Learned estimates of DFT results for possibly hypothetical materials

1. Tm2PbS4 (Pnma): ML-r2SCAN meta-GGA hole mass 1.41 m_e
2. GaSiNbO6 (P42nm): ML-r²SCAN+U hole mass 1.77 m_e